Ca2Ni3Hf [R-3m]; ML-r2SCAN; width of hyperbolic range 0.000 eV
ScMgGe2 [Cmcm]; ML-r2SCAN; width of hyperbolic range 0.000 eV